Learned estimates of DFT results for materials that may not exist (not simulated directly):

At the ML-r²SCAN+rVV10 with HSE06 band edges level, the Ir(111)/ZnO(10−10) interface shows a barrier height Φ_Bn of 0.52 eV.
At the ML-r²SCAN+rVV10 with HSE06 band edges level, the Cd(0001)/baddeleyite-structured ZrO2(001) interface shows a barrier height Φ_Bn of 0.91 eV.